Surrogate-model predictions

Formula, Space group, Case, Theory, Remark, Result
monoclinic HfO2, "P21/c, No. 14", Li_Hf-Re_Hf pair, estimated HSE06, shallow levels aren't counted, transition level above valence band (+2/0) 0.97 eV
θ-Al2O3, C2/m, Ga on Al's site next to Lu on Al's site, ML-estimated HSE06, -, binding energy (positive if they attract) (between neutral defects) 0 eV